Rough figures, taken from calculations and perturbed at random.

Our approximate r2SCAN with HSE06 band edges estimate of the hole injection barrier for TaB2 on c-BN (110) (remark: this method failed its lab check) is about 2.6 eV.
This section concerns LuMg (100) on top of SiO2 (001) [P41212] (remark: this method failed a lab check: a barrier's change between two metals on one substrate), whose hole injection barrier in approximate r2SCAN+rVV10 with HSE06 band edges is 4.87 eV.
With exchange and correlation described by approximate r2SCAN with HSE06 band edges, the hole injection barrier for an AgOs gate on amorphous HfSiO4 (remark: a learned potential made the glass; doubtful) is 4.37 eV.
The approximate r2SCAN with HSE06 band edges number for the hole injection barrier of RuAl on GaAs (110) (remark: this method failed a lab check: a barrier's change between two contacts on one III–V crystal; this method failed a lab check: a barrier's change between two nitrides or other such compounds on Si or Ge) is about 0.25 eV.
The approximate r2SCAN+rVV10 with HSE06 band edges number for the hole injection barrier of Rh (110) on top of Lu2O3 (110) (remark: this method failed a lab check: a barrier's change between two metals on one substrate) is 3.71 eV.
The table lists the approximate r2SCAN+rVV10 with HSE06 band edges hole injection barrier for single-layer h-BN on an Os (0001) electrode as 2.4 eV.
Approximate r2SCAN+rVV10 with HSE06 band edges puts the hole injection barrier for Pt3Si (110) on top of hexagonal MoTe2 (0001) (remark: this method failed a lab check: a barrier's change between two metals on one substrate) at about 0.77 eV.
Entry for Gd3Si5 on Si (111), with segregated Ga (remark: this method failed its lab check; 4f levels left out): approximate r2SCAN with HSE06 band edges hole injection barrier = about -0.08 eV.
The hole injection barrier for Pnma Ni3B(011) on I4/mcm Ba3SiO5(112) (remark: this method failed a lab check: a barrier's change between two metals on one substrate), according to approximate r2SCAN+rVV10 with HSE06 band edges, is about 1.1 eV.
Next is Co2MnSn (111) on top of Ac2O3 (0001) (remark: this method failed a lab check: a barrier's change between two metals on one substrate), where approximate r2SCAN+rVV10 with HSE06 band edges puts the hole injection barrier at about 3.40 eV.
Using approximate r2SCAN with HSE06 band edges, we find that the hole injection barrier for AuSn on CdTe (001) (remark: this method failed its lab check) is 0.74 eV.
The hole injection barrier obtained with approximate r2SCAN+rVV10 with HSE06 band edges for I4/mmm NbPd3(112) on Pnma GdAlO3(001) (remark: this method failed a lab check: a barrier's change between two metals on one substrate; 4f levels left out) is 4.21 eV.
Entry for NbP (101) on top of CuPN2 (110) (remark: this method failed a lab check: a barrier's change between two metals on one substrate): approximate r2SCAN+rVV10 with HSE06 band edges hole injection barrier = about 0.8 eV.
The approximate r2SCAN with HSE06 band edges hole injection barrier for Y3Si5 on GaP (001) (remark: this method failed a lab check: a barrier's change between two contacts on one III–V crystal; this method failed a lab check: a barrier's change between two nitrides or other such compounds on Si or Ge) is 1.75 eV.
In the case of TiC on α-Ga2O3(11-20) (remark: this method failed its lab check), the hole injection barrier from approximate r2SCAN with HSE06 band edges is about 5.1 eV.
For HfGe on Si(111), the hole injection barrier expected from approximate r2SCAN with HSE06 band edges is 1.19 eV.
As for Mo2N on Si (110) (remark: this method failed its lab check), the hole injection barrier with approximate r2SCAN with HSE06 band edges comes out at about 0.73 eV.
